Machine-learning estimates, not calculations

| crystal | functional | remark | work of separation [J/m²] |
|---|---|---|---|
| Fm-3m NiSi2(110) on Pnma LaCrO3(110) | ML-estimated r²SCAN+rVV10 | this method failed a lab check: work of separation | 0.89 |
| I-4 CZTS(001)/I41/a barium tungstate (112) stack | ML-estimated r²SCAN+rVV10 | - | 0.75 |
| P-3m1 samarium oxysulfide (0001)/R-3m aluminum carbide (0001) stack | ML-estimated r²SCAN+rVV10 | - | 1 |
| P4/nmm calcium hydride bromide (001)/Pna21 magnesium germanium nitride (010) stack | ML-estimated r²SCAN+rVV10 | - | 0.45 |
| R-3m NiBr2(0001) on Pm-3m Rb3AuO(110) | ML-estimated r²SCAN+rVV10 | - | 0.3 |
| Fm-3m terbium arsenide (100)/Cmce cobalt digermanide (110) stack | ML-estimated r²SCAN+rVV10 | - | 2 |
| cobalt aluminide (110)/tugarinovite-type molybdenum dioxide (100) | ML-estimated r²SCAN+rVV10 | this method has passed no lab check, and failed one on pairs that react | 2.16 |
| P63/mmc ZrNi3(0001)/C2/m niobium diarsenide (10-1) stack | ML-estimated r²SCAN+rVV10 | - | 2.63 |
| P4/nmm InBi(102) on P63/mmc Mg(10-10) | ML-estimated r²SCAN+rVV10 | - | 0.98 |
| Pbcn dimolybdenum carbide (010)/I4/mmm Ca4As2O(103) stack | ML-estimated r²SCAN+rVV10 | this method failed a lab check: work of separation | 2.27 |
| Al3Sc(111)/ilmenite-type magnesium titanate (0001) | ML-estimated r²SCAN+rVV10 | this method failed a lab check: a work of adhesion's change between two substrates | 0.97 |
| I-42d zinc cyanamide (110)/P63/mmc molybdenum disulfide (0001) stack | ML-estimated r²SCAN+rVV10 | - | 0.29 |
| Pnma TiSi(001) on C2/m MgMoO4(110) | ML-estimated r²SCAN+rVV10 | this method failed a lab check: work of separation | 0.73 |
| F-43m cadmium sulfide (110)/I4/mcm Ba3TiS5(001) stack | ML-estimated r²SCAN+rVV10 | - | 0.68 |
| P21/m zirconium tritelluride (001)/P63/mmc BaAgP(0001) stack | ML-estimated r²SCAN+rVV10 | this method failed a lab check: work of separation | 0.8 |
| P42/mnm molybdenum dioxide (001)/Cmcm CaTi2O4(001) stack | ML-estimated r²SCAN+rVV10 | - | 1.73 |
| Fm-3m Co2MnSi(110)/F-43m yttrium platinum antimonide (110) stack | ML-estimated r²SCAN+rVV10 | this method failed a lab check: work of separation | 2.56 |
| I4/mcm Ta5Si3(211) on I4/m Nb5Se4(110) | ML-estimated r²SCAN+rVV10 | - | 2.14 |
| Pm-3m TiIr3(100)/P63/mmc zirconium(10-10) stack | ML-estimated r²SCAN+rVV10 | - | 5.85 |
| P63/mmc hafnium(10-10)/Pnma nickel monosilicide (001) stack | ML-estimated r²SCAN+rVV10 | - | 5.53 |
| Fm-3m Co2FeAl(100)/P4/mmm iron platinum (100) stack | ML-estimated r²SCAN+rVV10 | - | 4.59 |
| P6/mmm hafnium diboride (10-11)/Fm-3m aluminum(110) stack | ML-estimated r²SCAN+rVV10 | - | 2.68 |
| Fm-3m silver(111)/Pnma molybdenum digermanide (101) stack | ML-estimated r²SCAN+rVV10 | - | 2.01 |
| Fd-3m YPt2(111)/Pnnm chromium tetraboride (001) stack | ML-estimated r²SCAN+rVV10 | - | 3.88 |